A fitted model's guesses for known or invented materials.

ML-HSE06 hybrid DFT run on As4MgSiSnZn (I-4, No. 82) finished: predicted band gap = 1.49 eV
ML-HSE06 hybrid DFT run on BaSeSiS4 (P21/m) finished: predicted band gap = 2.73 eV
ML-HSE06 hybrid DFT run on In12GeTa3O28 (P1) finished: predicted band gap = 1.01 eV
ML-HSE06 hybrid DFT run on Br6HfLiNa (P-31c, No. 163) finished: predicted band gap = 4.40 eV
ML-HSE06 hybrid DFT run on Tl4AsP3 (P-43m) finished: predicted band gap = 0.00 eV
ML-HSE06 hybrid DFT run on BaCdTi2S6 (Fm-3m) finished: predicted band gap = 0.46 eV
ML-HSE06 hybrid DFT run on AsCrP (Fd-3m, No. 227) finished: predicted band gap = 0.00 eV
an ML model of an optimally tuned hybrid run on BGa7N8 (P21/m, No. 11) finished: predicted band gap = 3.64 eV
ML-HSE06 hybrid DFT run on AuCu2IrNi4Ru (P4/mmm, No. 123) finished: predicted band gap = 0.00 eV
ML-HSE06 hybrid DFT run on K2Nb6O12Sr (C2/m, No. 12) finished: predicted band gap = 0.08 eV
ML-HSE06 hybrid DFT run on Na2BaTh2N4 (R-3m) finished: predicted band gap = 1.92 eV
ML-HSE06+D3 run on HgAuSeBr (Pmma) finished: predicted band gap = 2.31 eV
ML-HSE06 hybrid DFT run on Co2F10FeSr (P21/c, No. 14) finished: predicted band gap = 1.97 eV
ML-HSE06 hybrid DFT run on CoCsO4W (Pna21, No. 33) finished: predicted band gap = 2.72 eV
ML-HSE06 hybrid DFT run on Ba3MgO9RuTc (P-3m1, No. 164) finished: predicted band gap = 1.23 eV
ML-HSE06 hybrid DFT run on AgCa2O4Tl (I-42m, No. 121) finished: predicted band gap = 1.48 eV